Predictions of a model fitted to DFT

formula & method & remark & work of separation [J/m²] \\
\hline
monoclinic Y₂SiO₅ (10-1)/cubic ScPdSb (110) interface & ML-r2SCAN+rVV10 & this method failed a lab check & 1.21 \\
β′-NbRu (101)/tetragonal MoSi₂ (001) interface & ML-r2SCAN+rVV10 & this method failed a lab check & 4.37 \\